Estimates for ideal, clean interfaces

We ran surrogate r2SCAN+rVV10 on P6_3/mmc Be(10-11) grown on I-42d MgGeAs2(110) (remark: this method failed a lab check: work of separation) and found that its interface separation energy is 1.46 J/m².

We ran surrogate r2SCAN+rVV10 on Cmcm DyCl3(021) on R-3c LaAlO3(10-14) and found that its interface separation energy is 0.76 J/m².

When I4/m Ti5Se4(100) grown on Fm-3m Cu(110) is calculated with surrogate r2SCAN+rVV10, the interface separation energy is 1.13 J/m².

We ran surrogate r2SCAN+rVV10 on P6/mmm YB2(10-10) grown on P6_3/mmc BN(0001) (remark: this method failed a lab check: work of separation) and found that its interface separation energy is 0.76 J/m².

When Pmn21 WTe2(001) on Pnna BiTaO4(010) is calculated with surrogate r2SCAN+rVV10 (remark: this method failed a lab check: work of separation), the interface separation energy is 0.23 J/m².

When Ni(111)/SiO2(110) (rutile type) is calculated with surrogate r2SCAN+rVV10 (remark: this method failed a lab check: a work of adhesion's change between two substrates), the work of interfacial separation per unit area is 1.18 J/m².

We ran surrogate r2SCAN+rVV10 on P4_2/mnm GeO2(100) grown on C2/c SrGa4O7(100) and found that its interface separation energy is 1.38 J/m².

We ran surrogate r2SCAN+rVV10 on Pm-3m YAg(110) grown on I4/mmm Ba4Sb2O(001) (remark: this method failed a lab check: work of separation) and found that its interface separation energy is 1.12 J/m².